Estimates for ideal, clean interfaces

With surrogate r2SCAN+rVV10, we obtain for Pm-3m TmMg(110) on P63/mcm Ti5Si3(10-11) an ideal work of separation (W_sep) of 2.62 J m-2.

With surrogate r2SCAN+rVV10, we obtain for CuGaS2(110) on a cubic CuI(110) substrate an ideal work of separation (W_sep) of 0.21 J m-2.

With surrogate r2SCAN+rVV10, we obtain for TiNiSn(110) on a SrWO4(001) substrate an ideal work of separation (W_sep) of 0.86 J m-2.

With surrogate r2SCAN+rVV10, we obtain for SrAu2O4(110) on a tetragonal GeO2(101) substrate an ideal work of separation (W_sep) of 1.95 J m-2.

Calculations on ZrB12(111) on an Ir2P(111) substrate with surrogate r2SCAN+rVV10 yield an ideal work of separation (W_sep) of 4.04 J m-2.

Calculations on I41/amd MoB(001) on Pm-3m VIr3(100) with surrogate r2SCAN+rVV10 yield an ideal work of separation (W_sep) of 6.15 J m-2.

Calculations on CdZnTe2(112) [zincblende (110)] on a TiO2(110) [P4_2/mnm] substrate with surrogate r2SCAN+rVV10 yield an ideal work of separation (W_sep) of 0.6 J m-2.

Calculations on SrMg2N2(0001) on a c-BN(100) substrate with surrogate r2SCAN+rVV10 yield an ideal work of separation (W_sep) of 2.73 J m-2.

With surrogate r2SCAN+rVV10, we obtain for Im-3m Na(111) on P42/mnm MoO2(001) an ideal work of separation (W_sep) of 1.21 J m-2.

Calculations on Pm-3n V3Si(110) on Ia-3 AgSbF6(110) with surrogate r2SCAN+rVV10 (remark: this method failed a lab check: work of separation) yield an ideal work of separation (W_sep) of 4.37 J m-2.

Calculations on TbZn(111) on an ε-GaSe(0001) substrate with surrogate r2SCAN+rVV10 (remark: this method failed a lab check: work of separation) yield an ideal work of separation (W_sep) of 1.84 J m-2.

With surrogate r2SCAN+rVV10, we obtain for Cu(100) on a SrS(100) substrate (remark: this method failed a lab check: work of separation) an ideal work of separation (W_sep) of 0.89 J m-2.

Calculations on P4/mmm CoPt(001) on Cmce BaSiN2(010) with surrogate r2SCAN+rVV10 (remark: this method failed a lab check: work of separation) yield an ideal work of separation (W_sep) of 0.74 J m-2.

Calculations on V(110) on a Si(111) substrate with surrogate r2SCAN+rVV10 (remark: this method failed a lab check: work of separation) yield an ideal work of separation (W_sep) of 3.98 J m-2.

With surrogate r2SCAN+rVV10, we obtain for Nb4AlC3(0001) on a RuAl2(001) substrate (remark: this method failed a lab check: work of separation) an ideal work of separation (W_sep) of 4.32 J m-2.

Calculations on Y2C(10-14) on a HfW2(100) substrate with surrogate r2SCAN+rVV10 yield an ideal work of separation (W_sep) of 3.17 J m-2.

Calculations on I4/mmm NbPd3(001) on F-43m CuI(110) with surrogate r2SCAN+rVV10 (remark: this method failed a lab check: work of separation) yield an ideal work of separation (W_sep) of 1.6 J m-2.

With surrogate r2SCAN+rVV10, we obtain for Ti(0001) on a rhombohedral MoS2(0001) substrate (remark: this method failed a lab check: work of separation) an ideal work of separation (W_sep) of 2.12 J m-2.

With surrogate r2SCAN+rVV10, we obtain for P63/mmc ZrNi3(0001) on Im-3m Na(110) an ideal work of separation (W_sep) of 1.46 J m-2.

Calculations on ScAl3(111) on an YPt3(111) substrate with surrogate r2SCAN+rVV10 yield an ideal work of separation (W_sep) of 3.91 J m-2.

Calculations on Na(110)/TiSi(210) (FeB structure) with surrogate r2SCAN+rVV10 (remark: this method has passed no lab check, and failed one on pairs that react) yield a separation work of 1.11 J m-2.

With surrogate r2SCAN+rVV10, we obtain for Ti2C(100) on a Li3TaO4(001) substrate (remark: this method failed a lab check: work of separation) an ideal work of separation (W_sep) of 2.9 J m-2.

Calculations on Cu2HgSiTe4(001) on a RbCaF3(110) substrate with surrogate r2SCAN+rVV10 yield an ideal work of separation (W_sep) of 0.35 J m-2.

Calculations on YH2(111) on an AgGaS2(110) substrate with surrogate r2SCAN+rVV10 (remark: this method failed a lab check: work of separation) yield an ideal work of separation (W_sep) of 1.41 J m-2.